# Properties predicted by machine learning for materials that may not exist (not first-principles results)

formula & method & unrelaxed work of separation [J/m²] \\
\hline
Ir (111)–single-layer GeS interface & ML-r2SCAN+rVV10 & 2.16 \\
As (01$\bar{1}$2)–single-layer TiS$_3$ interface & ML-r2SCAN+rVV10 & 0.37 \\
monolayer α-In2Se3 (tetrahedral In down) on Sb(0001) & ML-r2SCAN+rVV10 & 0.22 \\
monolayer PtSe2 on CuZn(110) & ML-r2SCAN+rVV10 & 0.92 \\
Ag (111)–single-layer antimonene interface & ML-r2SCAN+rVV10 & 0.90 \\
Ti (10$\bar{1}$1)–single-layer α-In$_2$Se$_3$ (tetrahedral In down) interface & ML-r2SCAN+rVV10 & 6.28 \\
Sc (0001)–single-layer SnS interface & ML-r2SCAN+rVV10 & 4.67 \\
monolayer HfSe2 on Al(111) & ML-r2SCAN+rVV10 & 0.49 \\
monolayer Bi2Te3 on Nb(110) & ML-r2SCAN+rVV10 & 3.55 \\
monolayer MoSi2N4 on Zn(0001) & ML-r2SCAN+rVV10 & 0.37 \\
In (001)–single-layer phosphorene interface & ML-r2SCAN+rVV10 & 0.47 \\
Pb (100)–single-layer Bi$_2$Se$_3$ interface & ML-r2SCAN+rVV10 & 0.41 \\
monolayer HfSe2 on VS2 & ML-r2SCAN+rVV10 & 0.27 \\
Os (10$\bar{1}$0)–single-layer MoSi$_2$N$_4$ interface & ML-r2SCAN+rVV10 & 0.54 \\
NbS$_2$–single-layer PtS$_2$ interface & ML-r2SCAN+rVV10 & 0.29 \\
monolayer Bi2Te3 on Pt3Sn(111) & ML-r2SCAN+rVV10 & 1.13 \\
NiSi$_2$ (111)–single-layer HfS$_2$ interface & ML-r2SCAN+rVV10 & 0.51 \\
NbN (100)–single-layer arsenene interface & ML-r2SCAN+rVV10 & 1.36 \\
Zr (0001)–single-layer α-In$_2$Se$_3$ (tetrahedral In down) interface & ML-r2SCAN+rVV10 & 5.83 \\
TiS$_2$–single-layer MoSSe (Se side down) interface & ML-r2SCAN+rVV10 & 0.30 \\
monolayer WSe2 on VS2 & ML-r2SCAN+rVV10 & 0.35 \\
RhTe$_2$–single-layer PtTe$_2$ interface & ML-r2SCAN+rVV10 & 0.53 \\
monolayer ZrSe2 on Sb(01-12) & ML-r2SCAN+rVV10 & 0.36 \\
In (101)–single-layer WSi$_2$N$_4$ interface & ML-r2SCAN+rVV10 & 0.32 \\